Surrogate-model predictions

Within ML-estimated r2SCAN+rVV10, cubic Ca(110)/orthorhombic LaGaO3(100) (remark: this method failed a lab check: work of separation) is found to have an interfacial work of separation of 1.8 J m-2.